Estimates, from a fitted model

# ML-estimated rigidity modulus [gigapascals]; ML-estimated enthalpy of formation [eV per atom]; ML-estimated melting point [kelvin]; ML-estimated mean atomic volume [Å³]; ML-estimated Young modulus [GPa]
Ti2AlC0.2N0.8, 118, -1.12, 2284, 13.11, 285
Ti6BSiC4, 155, -0.94, 2642, 11.24, 363
Ni2.94S0.06Sn4, 50, -0.25, 1130, 17.86, 134
AlVMo, 96, -0.28, 1867, 14.63, 244
CoEuPO, 54, -1.87, 1641, 15.93, 132
ZnCa2Sb2, 24.6, -0.86, 1354, 28.0, 61
Mg0.99Mn0.01O2H2, 36.9, -1.92, 1013, 8.19, 88
Gd2.7Sm0.3AuO6, 61, -2.93, 2065, 14.21, 158